ML estimates for known or invented materials.

ML-r2SCAN predicts that Sn₃Ag₂Sb (Cmmm, #65) has an elastic constant (C66) of 12.3 GPa.